Estimated by a model fitted to DFT

estimated r²SCAN+rVV10 gives hexagonal LaZn$_{5}$(0001)/cubic AgCl(100) (remark: this method failed a lab check: work of separation) a work of separation W$_{sep}$ of 1.4 J/m^2.
estimated r²SCAN+rVV10 predicts that tetragonal ZnSiAs$_{2}$(110)/tetragonal Cu$_{2}$HgGeS$_{4}$(110) has a work of separation W$_{sep}$ of 0.9 J/m^2.
estimated r²SCAN+rVV10 gives Zr(0001) on a B-ended MgB$_{2}$(0001) substrate (remark: this method has passed no lab check, and failed one on pairs that react) a work of separation W$_{sep}$ of 7.6 J/m^2.
estimated r²SCAN+rVV10 predicts that Pm-3m Ba3SnO(100) on Fm-3m Au(111) has a work of separation W$_{sep}$ of 1.9 J/m^2.
estimated r²SCAN+rVV10 gives P63/mcm Ti5Si3(0001) on Pnma CaH2(100) (remark: this method failed a lab check: work of separation) a work of separation W$_{sep}$ of 1.9 J/m^2.
estimated r²SCAN+rVV10 gives orthorhombic LaYO$_{3}$(100)/cubic RbH(110) a work of separation W$_{sep}$ of 0.8 J/m^2.
estimated r²SCAN+rVV10 predicts that tetragonal Ti$_{5}$Se$_{4}$(110)/CsCl-type LiTl(100) has a work of separation W$_{sep}$ of 1.1 J/m^2.
estimated r²SCAN+rVV10 predicts that F-43m ZnS(110) on R-3 Y6WO12(01-12) has a work of separation W$_{sep}$ of 1.3 J/m^2.
estimated r²SCAN+rVV10 gives orthorhombic ScSi(010)/hexagonal ScB$_{2}$(11$\bar{2}$0) a work of separation W$_{sep}$ of 2.6 J/m^2.
estimated r²SCAN+rVV10 predicts that Pm-3m KMgF3(100) on Pnma PrScO3(001) has a work of separation W$_{sep}$ of 1.2 J/m^2.
estimated r²SCAN+rVV10 gives cubic PbS(100)/hexagonal NaO(10$\bar{1}$0) a work of separation W$_{sep}$ of 0.8 J/m^2.
estimated r²SCAN+rVV10 predicts that L21 Co$_{2}$FeAl(111)/tetragonal MoO$_{2}$(001) has a work of separation W$_{sep}$ of 2.8 J/m^2.
estimated r²SCAN+rVV10 gives P-3m1 MgO2H2(0001) on P63mc CdSe(0001)A a work of separation W$_{sep}$ of 0.3 J/m^2.
estimated r²SCAN+rVV10 predicts that Au(111) on HfO2(111) (baddeleyite structure) (remark: this method failed a lab check: a work of adhesion's change between two substrates) has a work of separation W$_{sep}$ of 0.7 J/m^2.
estimated r²SCAN+rVV10 predicts that Sc(0001) on MoSi2(001) (molybdenum disilicide structure) (remark: this method has passed no lab check, and failed one on pairs that react) has a work of separation W$_{sep}$ of 3.9 J/m^2.
estimated r²SCAN+rVV10 gives zircon-type YVO$_{4}$(100)/tetragonal HgCdTe$_{2}$(100) [zincblende (110)] a work of separation W$_{sep}$ of 0.6 J/m^2.
estimated r²SCAN+rVV10 predicts that NaCl-type ThSe(100)/trigonal Ta$_{2}$C(01$\bar{1}$1) has a work of separation W$_{sep}$ of 2 J/m^2.
estimated r²SCAN+rVV10 gives rhombohedral BaTiO$_{3}$(11$\bar{2}$0)/tetragonal AlGaAs$_{2}$(112) [zincblende (110)] a work of separation W$_{sep}$ of 1.4 J/m^2.
estimated r²SCAN+rVV10 gives tetragonal TeO$_{2}$(101)/orthorhombic ScAlO$_{3}$(110) a work of separation W$_{sep}$ of 1.6 J/m^2.
estimated r²SCAN+rVV10 predicts that cubic TiC(100)/cubic PbS(111) (remark: this method failed a lab check: work of separation) has a work of separation W$_{sep}$ of 0.6 J/m^2.
estimated r²SCAN+rVV10 predicts that Ca(111) on a PbWO$_{4}$(001) substrate (remark: this method failed a lab check: a work of adhesion's change between two substrates) has a work of separation W$_{sep}$ of 1.5 J/m^2.
estimated r²SCAN+rVV10 predicts that rhombohedral Bi(0001)/L10 MnPt(001) has a work of separation W$_{sep}$ of 1.7 J/m^2.
estimated r²SCAN+rVV10 predicts that cubic Cu$_{3}$Au(110)/body-centered tetragonal In(101) has a work of separation W$_{sep}$ of 2.2 J/m^2.
estimated r²SCAN+rVV10 gives cubic InSb(110)/trigonal BiPO$_{4}$(10$\bar{1}$0) a work of separation W$_{sep}$ of 0.4 J/m^2.